{"formula": "KRbSi4O9", "sg": "P63, no. 173", "case": "(12-30) surface plane", "xc": "ML-r2SCAN", "ionization energy [eV]": 5.21}
{"formula": "AsTe2", "sg": "C2/m, no. 12", "case": "(20-1) surface plane", "xc": "ML-r2SCAN+D4", "ionization energy [eV]": 4.80}
{"formula": "CuSn2O5", "sg": "Cmcm, no. 63", "case": "(110) surface plane", "xc": "ML-r2SCAN", "ionization energy [eV]": 6.16}
{"formula": "Nd3Si2S8I", "sg": "C2/c", "case": "(221) surface", "xc": "ML-r2SCAN", "remark": "4f levels left out", "ionization energy [eV]": 6.36}
{"formula": "Na2B2Se5", "sg": "Cmcm, no. 63", "case": "(111) surface plane", "xc": "ML-r2SCAN+rVV10", "ionization energy [eV]": 5.34}
{"formula": "BaLa2Te4", "sg": "Pnma, no. 62", "case": "(101) surface plane", "xc": "ML-r2SCAN", "ionization energy [eV]": 5.03}
{"formula": "K3Nb2Te6H3", "sg": "P21/c, no. 14", "case": "(010) surface plane", "xc": "ML-r2SCAN+rVV10", "ionization energy [eV]": 4.21}
{"formula": "C8H8ClNO", "sg": "Cc, no. 9", "case": "(33-1) surface plane", "xc": "ML-r2SCAN", "ionization energy [eV]": 5.58}
{"formula": "HfCdGeO5", "sg": "I4/mmm, no. 139", "case": "(104) surface plane", "xc": "ML-r2SCAN", "ionization energy [eV]": 6.83}
{"formula": "Ga2GeSe4", "sg": "R-3m, no. 166", "case": "(01-18) surface plane", "xc": "ML-r2SCAN+rVV10", "ionization energy [eV]": 5.30}
{"formula": "scandium orthoaluminate", "sg": "P21/m, no. 11", "case": "(10-3) surface plane", "xc": "ML-r2SCAN", "ionization energy [eV]": 6.83}
{"formula": "K4Ba9Ta2H20Pt12", "sg": "P-1, no. 2", "case": "(010) surface plane", "xc": "ML-r2SCAN", "ionization energy [eV]": 2.74}
{"formula": "Be4AlSbSe4", "sg": "Cmc21, no. 36", "case": "(100) surface plane", "xc": "ML-r2SCAN", "ionization energy [eV]": 5.65}
{"formula": "CdSc16Ge7Se32", "sg": "P-43m, no. 215", "case": "(100) surface plane", "xc": "ML-r2SCAN", "ionization energy [eV]": 4.82}
{"formula": "BeCH2", "sg": "Cmc21, no. 36", "case": "(110) surface plane", "xc": "ML-r2SCAN", "ionization energy [eV]": 4.96}
{"formula": "Mg3BiH3", "sg": "C2/m, no. 12", "case": "(31-2) surface plane", "xc": "ML-PBEsol", "ionization energy [eV]": 4.27}
{"formula": "VSi(BO3)2", "sg": "R-3, no. 148", "case": "(11-23) surface plane", "xc": "ML-r2SCAN", "ionization energy [eV]": 4.22}
{"formula": "GaSnTaO6", "sg": "Pnc2", "case": "(111) surface", "xc": "ML-r2SCAN", "ionization energy [eV]": 7.36}
{"formula": "Rb3La3PaS8", "sg": "R-3m, no. 166", "case": "(01-15) surface plane", "xc": "ML-r2SCAN+rVV10", "ionization energy [eV]": 2.82}
{"formula": "RbCe2Si6N11", "sg": "P4bm, no. 100", "case": "(110) surface plane", "xc": "ML-r2SCAN", "ionization energy [eV]": 3.51}
{"formula": "CsK2Ag3P2", "sg": "R-3m", "case": "(0001) surface", "xc": "ML-r2SCAN+rVV10", "ionization energy [eV]": 2.21}
{"formula": "Cd4Fe6O13", "sg": "I-43m", "case": "(110) surface", "xc": "ML-r2SCAN", "ionization energy [eV]": 5.63}
{"formula": "Na4MgGe2Se6", "sg": "C2", "case": "(21-1) surface", "xc": "ML-r2SCAN+rVV10", "ionization energy [eV]": 5.10}
{"formula": "CaIn2Se2F4", "sg": "I4/mmm", "case": "(001) surface", "xc": "ML-r2SCAN", "ionization energy [eV]": 6.70}